Output of a DFT surrogate for materials that may not exist:

orthorhombic RuMg2Zr3 (Cmmm) by ML-r²SCAN => permittivity at 633 nm (ε2) 26.2
orthorhombic AlCaFrF6 (Imma) by ML-r²SCAN => highest phonon frequency 690 cm-1
trigonal MgTlAsCl6 (P312) by ML-r2SCAN+rVV10 => electron mass (in the ab plane) 1.46 m_e
orthorhombic ScBiBa2O5 (Cmc21) by ML-r2SCAN+rVV10 shifted to the HSE06 gap => refractive index at long wavelengths 2.13
triclinic TcHg2O5 (P-1) by ML-r2SCAN+rVV10 shifted to the HSE06 gap => onset of direct absorption at 1 per μm 2.52 eV
orthorhombic ZnRh6Mn5 (Immm) by ML-r²SCAN => resistivity times mean free path 14.9 ×10⁻¹⁶ Ω m²
tetragonal PdNi2Cd2O5 (I4/m) by ML-r2SCAN+rVV10 => largest atomic moment 1.45 μB
orthorhombic TmYO3 (Pnma) by ML-r²SCAN => widest phonon gap 22 cm-1